Machine-learning estimates, not calculations

## wurtzite GaN (P63mc), Nb atom occupying a Ga site next to interstitial Be
ML-predicted HSE06 results
remark: shallow levels aren't counted
ε(+3/+2) above the valence band maximum: 1.41 eV

## diamond cubic Si, nearest-neighbour pair of Sn at a site normally held by Si and Ni on the Si sublattice
ML-predicted HSE06 results
remark: shallow levels aren't counted
(+1/0) level measured from the valence band maximum: 0.28 eV

## β-Ga2O3 (C2/m), single Cu interstitial with Si occupying one O site as its nearest neighbour
ML-predicted HSE06 results
remark: shallow levels aren't counted
(0/-1) level measured from the valence band maximum: 3.17 eV

## orthorhombic Si2N2O, Re on Si's site next to Y on Si's site
ML-estimated HSE06 results
remark: shallow levels aren't counted
transition level above valence band (+2/+1): 0.96 eV